crystal & symmetry & system & method & result \\
\hline
Mg$_8$Cd$_3$ZnS$_{12}$ & #1 & temperature: 300 & ML-DFT (r2SCAN) & direction-averaged phonon thermal conductivity of the isotopically pure crystal at 300 K from the Boltzmann transport equation with r2SCAN 7.9 W m-1 K-1 \\
ZnFeSi$_2$O$_6$ & #191 & for T = 300 K & ML-r²SCAN+U & lattice thermal conductivity κ$_l$ in the absence of isotopic disorder 5.3 W m-1 K-1 \\